Predictions of a model fitted to DFT for real and hypothetical materials

formula; space group; system; method; remark; result
CdSe/Zn0.1875Cd0.8125Se0.125Te0.875 heterojunction (substrate: AlP0.5Sb0.5(001)); -; -; ML-HSE06+SOC; this method failed a lab check; valence band offset ΔE_v (positive if lower in the second layer) -0.97 eV
LiK2AsO4; P21/c; -; ML-PBEsol; -; K_0 38.4 GPa
TaB2 contact on Si(100), with segregated Pt; -; -; ML-r2SCAN with HSE06 band edges; this method failed a lab check; n-SBH 0.54 eV
CaB2Nb2O9; Cmc21; (5 1 1) surface; ML-r2SCAN; -; specific surface energy 0.89 J/m^2
Pd3LaSb2; P63/mmc; -; ML-r2SCAN; -; Drude plasma frequency 4.01 eV
VMnO2; P63/mmc; at a temperature of 300 K; ML-r2SCAN; -; isotopically pure lattice thermal conductivity 19.6 W/m·K
gallium-germanium-selenium glass (14 at.% Ga, 36 at.% Ge and 50 at.% Se); -; -; an ML model of a learned potential; -; mass per unit volume 4.71 g/cm³
Zr6Ru16Si7; Fm-3m; -; ML-r2SCAN; without LO-TO splitting; highest optical phonon frequency at Γ 426 cm^-1
Mg2KCsH2F4; Cc; -; ML-r2SCAN+rVV10; -; average electron effective mass 0.88 m_e
ordered Ti0.5Zr2.5Al; P-4m2; -; ML-r2SCAN; -; estimated electronic band gap 0.00 eV
interface between crystalline WZrN2 and a-Al2O3, interfacial oxygen 4.5 nm⁻²; -; -; ML-r2SCAN; a learned potential made the glass; work of separation W_sep without relaxation 4.06 J/m^2
Ta2Ti3Sr4O15; R-3m; -; ML-r2SCAN; -; effective mass (holes) 2.35 m_e